Neural-network predictions for known or invented materials (not calculations).

With ML-r²SCAN, we obtain for SrPb2Cl6 [Pnnm] a mean electron effective mass of 0.93 m_e.